Estimates only: a machine-learned model predicted what each named method would give, and no value below is a calculation or measurement. Some random noise has been added.

For the binding energy (drop in energy from two distant neutral defects to one neutral pair) of Bi occupying one O site immediately neighbouring S at a site normally held by O in quartz-type GeO2, ML-HSE06 yields -0.5 eV.
Evaluating the interfacial work of separation (both surfaces relaxed, impurity retained by the one that binds it more strongly) for Cr(110)/WB(112) (α-MoB structure) with Cl at 6.5 atoms per nm² between film and substrate (remark: this method has passed no lab check, and failed one on pairs that react) with ML-r2SCAN+rVV10 gives about 0.2 J/m2.
This section concerns an extra N atom between lattice sites with substitutional Li on the Si site as its nearest neighbour in silicon, whose binding energy (drop in energy from two distant neutral defects to one neutral pair) in ML-HSE06 is 2.3 eV.
If you need the binding energy (cost of moving the two defects far apart, all species neutral) for InGaAs2 (P-4m2) containing an interstitial vanadium atom and Cl substituting for As as nearest neighbours, ML-HSE06 gives about 0.2 eV.
Entry for O on a host lattice site paired with the Be-on-Si substitution at nearest-neighbour distance in Si: ML-HSE06 binding energy (drop in energy from two distant neutral defects to one neutral pair) = 1.9 eV.
Modelling a vacancy whose nearest neighbours include three P in Si (Fd-3m) with the Co_i defect attached (remark: all defects neutral) with ML-HSE06, one finds that the binding energy of the added interstitial is 3.7 eV.
Within the ML-HSE06 approximation, the pairwise binding energy for the nearest-neighbour pair of one Ta atom in place of a host Si atom and Y substituting for Si in silicon (remark: all defects neutral) takes the value 3.9 eV.
The ML-r2SCAN value of the dopant segregation energy for interstitial Na placed at the TiPt3 (relaxed from COD 1539263)-on-Si(111) interface (remark: an idealized interface) is -1.8 eV.
Here the binding energy (separated minus paired, all defects neutral) for a substitutional Re atom and O occupying one Ge site on neighbouring sites in Ge (Fd-3m) is given by ML-HSE06 as 2.32 eV.
The ML-r2SCAN+rVV10 result for the work of separation (relaxed, with the impurity staying on whichever surface gives the lower energy) of the Pb(111)/Ti-ended 211 MAX-type Ti2AlC(0001) junction incorporating 5.5 atoms/nm² of O (remark: this method has passed no lab check, and failed one on pairs that react) is 1.20 J/m².
If you need the cumulative binding energy for the dopant-decorated vacancy B3TeV in silicon (remark: all defects neutral), ML-HSE06 gives about 5.32 eV.
Method: ML-r2SCAN; property: interfacial work of separation (both surfaces relaxed, impurity retained by the one that binds it more strongly); structure: the Al(001)/Ti-ended aluminium diboride-type TiB2(0001) junction incorporating 9.5e14 H atoms per square centimetre (remark: not checked against measurements); value: 1.7 J/m2.
ML-HSE06 predicts the binding energy (neutral pair relative to its separate neutral parts, positive if bound) for Na at a site normally held by Sc paired with an extra S atom between lattice sites at nearest-neighbour distance in bixbyite Sc2O3 to be 2.8 eV.
The entry for the nearest-neighbour pair of the Cl_Si substitutional defect and Li occupying one Si site in silicon records the ML-HSE06 pair stabilization energy (energy saved by combining two neutral defects into a neutral complex) as about 3.5 eV.
Using ML-HSE06, we find that the binding energy (separated minus paired, all defects neutral) for the first-neighbour pair formed by Pd occupying one Mg site and a vacancy left by a missing Mg atom in MgO is 3.3 eV.
For the pair stabilization energy (energy saved by combining two neutral defects into a neutral complex) of the nearest-neighbour pair of the Cu interstitial and substitutional Au in germanium, ML-HSE06 yields 0.9 eV.
